Rough figures, taken from calculations and perturbed at random

{"formula": "monoclinic HfO2", "case": "In atom occupying a Hf site next to a N_O substitution", "xc": "approximate HSE06", "binding energy with the Fermi level at the conduction band's bottom [eV]": -0.34}